Estimates, from a fitted model

# ML-estimated formation enthalpy [eV atom⁻¹]; ML-estimated bulk modulus [GPa]; ML-estimated atomic volume [Å³ per atom]; ML-estimated Debye temperature [kelvin]; ML-estimated total thermal conductivity [W/(cm K)]
PrOF -4.2 120 15.2 385 0.0490
Ba3Pd4 intermetallic -0.61 46 27 164 0.061
Ce0.95Gd0.05O1.9 (cerium gadolinium oxide) -3.8 200 13.4 448 0.094
Sc2Sn2O7 (scandium tin oxide) -2.9 210 11.6 600 0.0326
Cu0.99Fe0.01GdO2.012 (copper iron gadolinium oxide) -2.6 120 16.0 300 0.0452
BaMnAs2O7 -2.1 61 14.1 337 0.0198
Ti2Pt intermetallic -0.71 190 15.9 341 0.159
Al0.95In0.05N (aluminum indium nitride) -1.6 200 10.7 879 0.304